Surrogate-model predictions for known or invented materials (not calculations):

formula & symmetry & case & method & remark & result \\
\hline
AgBi$_{2}$Se$_{3}$Cl & P2$_{1}$/m, #11 & chlorine-on-selenium antisite defect & ML-HSE06 hybrid DFT & further charges may be stable & E$_{c}$ − ε(+1/0) 0.00 eV \\
Ag$_{2}$OsH$_{6}$ & Fm$\bar{3}$m, #225 & - & ML-r2SCAN meta-GGA & - & bulk modulus of elasticity 67 GPa \\
Mg2ScSbO6 & P21/c & interstitial H, in the growth that favours it most & ML-r²SCAN with HSE06 band edges & further charges may be stable & formation energy in the -1 charge state with the Fermi level at the valence band maximum 6.73 eV \\
K$_{5}$Mg$_{2}$SiF$_{13}$ & P$\bar{3}$m1, #164 & - & ML-r2SCAN meta-GGA & - & Debye temperature Θ$_{D}$ based on the mean phonon frequency ⟨ω⟩ 539 K \\
RbVN$_{2}$ & Cmce, #64 & - & ML-r²SCAN+rVV10 & - & volume 17.1 A^3/atom \\
VSbPd$_{5}$Pt$_{12}$ & Immm, #71 & - & ML-r2SCAN meta-GGA & - & degree of spin polarization of the current 2 % \\
Ca$_{2}$SiO$_{5}$ & C2/c, #15 & - & ML-r²SCAN+U & - & lattice vibrational free energy at 298 K 52 meV/atom \\
Y2Ni2O5 & P-1 & at 300 K & ML-r²SCAN+U+rVV10 & - & κ$_{L}$,c 4.4 W/m-K \\
Tm$_{3}$Ti$_{6}$Zn$_{5}$In$_{4}$Ru$_{3}$ & I$\bar{4}$m2, #119 & - & ML-r2SCAN meta-GGA & - & maximum plasma frequency 1.97 eV \\
Nd$_{2}$Cd$_{6}$S$_{9}$ & P4$_{2}$/n, #86 & - & ML-r²SCAN+rVV10 & - & κ$_{min}$ 0.549 W/m-K \\
gamma-tantalum oxynitride & - & sodium interstitial & ML-r²SCAN, against HSE06's band edges & - & min(E$_{T}$ − E$_{V}$, E$_{C}$ − E$_{T}$) for the deepest defect level 0.307 eV \\
Rh$_{3}$AuSnTe$_{2}$ & R$\bar{3}$m, #166 & - & ML-r2SCAN meta-GGA & - & spectral reflectance R(λ) at 550 nm 50.1 % \\